Predictions of a model fitted to DFT for real and hypothetical materials:

According to ML-r²SCAN, a neutral O vacancy in Sr3PbGa2Ta2O12 (space group R-3) (O-rich) has a formation energy E_f of 5.69 eV.
At the ML-r2SCAN+rVV10 level, the (0001) surface of Th2Te3Pd4PtRh2 (space group P-6m2) shows a surface energy σ of 1.12 J/m².
According to ML-r²SCAN, AlNi5Ru2 (space group P-4m2, No. 115) has a ħω_p of 3.69 eV.
At the ML-r2SCAN+rVV10 with HSE06 band edges level, Fddd TiGe2(010) on I4/mmm Ba2ZrO4(001) (remark: this method failed a lab check) shows an electron injection barrier of 1.63 eV.